Machine-learning estimates, not calculations

FeSe$_{2}$(101)/YCuO$_{2}$(11$\bar{2}$0) stack by estimated r2SCAN+rVV10 => work of separation 0.77 J/m²